Surrogate-model predictions

- Ir3Si(001) on Si(100): ML-predicted r²SCAN+rVV10 (remark: this method failed a lab check: work of separation) interface separation energy 5.05 J/m^2
- CuAu(001) on SiTe2(01-11): ML-predicted r²SCAN+rVV10 interface separation energy 1.93 J/m^2
- LiGa(110) on LiI(100): ML-predicted r²SCAN+rVV10 (remark: this method failed a lab check: work of separation) interface separation energy 0.36 J/m^2
- Zr2Si(001) on CuNbO3(110): ML-predicted r²SCAN+rVV10 (remark: this method failed a lab check: work of separation) interface separation energy 3.25 J/m^2
- CaMoO4(001) on GaP(100): ML-predicted r²SCAN+rVV10 interface separation energy 0.79 J/m^2
- Pm-3m PdCu3(110) on P2/c Lu2WO6(101): ML-predicted r²SCAN+rVV10 (remark: this method failed a lab check: work of separation) interface separation energy 1.55 J/m^2
- AuZn(111) on CoPt(001): ML-predicted r²SCAN+rVV10 interface separation energy 3.64 J/m^2
- Cu3Au(111) on LaAlO3(11−20) (rhombohedral perovskite structure): ML-predicted r²SCAN+rVV10 (remark: this method failed a lab check: a work of adhesion's change between two substrates) work of interfacial separation per unit area 1.06 J/m^2
- Pbcn FeAl3Si2(001) on P63/mmc Tm(0001): ML-predicted r²SCAN+rVV10 interface separation energy 3.28 J/m^2
- Nb(110) on Al2SiO5(001) (andalusite structure): ML-predicted r²SCAN+rVV10 (remark: this method failed a lab check: a work of adhesion's change between two substrates) work of interfacial separation per unit area 1.63 J/m^2
- PdCu3(110) on TiRu(110): ML-predicted r²SCAN+rVV10 interface separation energy 3.87 J/m^2
- AlB2-type YSi2(11-20) on Ag2BaGeS4(001): ML-predicted r²SCAN+rVV10 (remark: this method failed a lab check: work of separation) interface separation energy 0.63 J/m^2
- Cs2O(0001) on Ba2ZrO4(110): ML-predicted r²SCAN+rVV10 interface separation energy 0.28 J/m^2
- Fm-3m Ca(111) on Pm-3m YPt3(110): ML-predicted r²SCAN+rVV10 interface separation energy 3.68 J/m^2
- ScPt3(100) on Ca(100): ML-predicted r²SCAN+rVV10 interface separation energy 3.43 J/m^2
- Zr(0001) on SrMg2As2(0001): ML-predicted r²SCAN+rVV10 (remark: this method failed a lab check: work of separation) interface separation energy 1.55 J/m^2
- Fm-3m Mg2Si(111) on P-3m1 Pr2O3(01-11): ML-predicted r²SCAN+rVV10 interface separation energy 1.04 J/m^2
- Ag(100) on CaAl4O7(110): ML-predicted r²SCAN+rVV10 (remark: this method failed a lab check: work of separation) interface separation energy 1.09 J/m^2
- Al(001) on BeO(11−20) (wurtzite structure): ML-predicted r²SCAN+rVV10 (remark: this method failed a lab check: a work of adhesion's change between two substrates) work of interfacial separation per unit area 0.43 J/m^2
- P63/mmc Ti(0001) on Fd-3m LuRh2(110): ML-predicted r²SCAN+rVV10 interface separation energy 5.11 J/m^2
- I4/mmm In(001) on Cmcm AgCuS(100): ML-predicted r²SCAN+rVV10 (remark: this method failed a lab check: work of separation) interface separation energy 0.68 J/m^2
- WSi2(110) on Ti2AlN(0001): ML-predicted r²SCAN+rVV10 interface separation energy 5.17 J/m^2
- P2/c InTaO4(110) on P42/nmc ZrO2(100): ML-predicted r²SCAN+rVV10 interface separation energy 2.79 J/m^2
- WC(10-11) on Ag2SO4(001): ML-predicted r²SCAN+rVV10 (remark: this method failed a lab check: work of separation) interface separation energy 2.23 J/m^2
- Co2FeAl(111) on Sr2NBr(0001): ML-predicted r²SCAN+rVV10 (remark: this method failed a lab check: work of separation) interface separation energy 0.54 J/m^2
- Pm-3m TmIn3(110) on R-3m CuCrO2(1-102): ML-predicted r²SCAN+rVV10 (remark: this method failed a lab check: work of separation) interface separation energy 1.39 J/m^2
- CaZnF4(101) on CaWO4(101): ML-predicted r²SCAN+rVV10 interface separation energy 1.75 J/m^2
- MgCu2(111) on Rb2O(111): ML-predicted r²SCAN+rVV10 (remark: this method failed a lab check: work of separation) interface separation energy 1.39 J/m^2
- Pt2Ge3(100) on LaOF(101): ML-predicted r²SCAN+rVV10 (remark: this method failed a lab check: work of separation) interface separation energy 0.79 J/m^2
- Ca(001) on NaTaO3(120) (orthorhombic perovskite structure): ML-predicted r²SCAN+rVV10 (remark: this method failed a lab check: a work of adhesion's change between two substrates) work of interfacial separation per unit area 1.29 J/m^2
- Sr2TiO4(001) on tetragonal ZrO2(001): ML-predicted r²SCAN+rVV10 interface separation energy 1.04 J/m^2
- Pm-3m ZrRu(100) on Pnma NiSi(001): ML-predicted r²SCAN+rVV10 interface separation energy 4.32 J/m^2